ML estimates for known or invented materials (not first-principles results):

| Formula | Symmetry | Theory | States at Fermi level [per eV per atom] |
|---|---|---|---|
| Au6MnBa12 | R-3, no. 148 | ML-DFT-r2SCAN | 0.80 |